Machine-learning estimates for materials that may not exist:

We ran ML-DFT-r2SCAN on Ca₂CrS₄ (P2₁/m) and found that its B0 is 43.0 GPa.